According to ML-r²SCAN+rVV10, orthorhombic Ba2Sr3Ca4P6 (Cmmm, #65) has a formation energy from the elements of -1.26 eV/atom. According to ML-r²SCAN, monoclinic Yb5O4(SO3)2I3 (C2/m, #12) has a formation energy from the elements of -2.51 eV/atom.